| compound | symmetry | system | theory | formation energy of a pair of neighbouring anti-site defects [eV] |
|---|---|---|---|---|
| GaAlTe3 | Cc, no. 9 | Ga_Al–Al_Ga double antisite, charge: 0 | ML-DFT-r2SCAN | 0.17 |
| Rh2Co3In | R3m, no. 160 | In_Rh–Rh_In double antisite, charge: 0 | ML-DFT-r2SCAN | 0.43 |
| NdTaO4 | P21/c, no. 14 | Nd_Ta–Ta_Nd double antisite, charge: 0 | ML-DFT-r2SCAN | 3.16 |
| AlV2 | Fd-3m, no. 227 | single Al ↔ V site swap, charge: 0 | ML-DFT-r2SCAN | 0.56 |